Estimates for ideal, clean interfaces

Calculations on Co$_{2}$FeAl(110) with a Ru$_{2}$Si(100) overlayer with ML-estimated r²SCAN+rVV10 yield an interface separation energy of 3.96 J m-2.

Calculations on Ta(100) with a Zr$_{5}$Te$_{4}$(110) overlayer with ML-estimated r²SCAN+rVV10 yield an interface separation energy of 2.16 J m-2.

With ML-estimated r²SCAN+rVV10, we obtain for the Cu(001)/B-terminated YB$_{2}$(0001) interface (remark: this method has passed no lab check, and failed one on pairs that react) a work of interfacial separation per unit area of 4.48 J m-2.

Calculations on the Sr(001)/SrO(001) interface with ML-estimated r²SCAN+rVV10 (remark: this method failed a lab check: a work of adhesion's change between two substrates) yield a work of interfacial separation per unit area of 0.56 J m-2.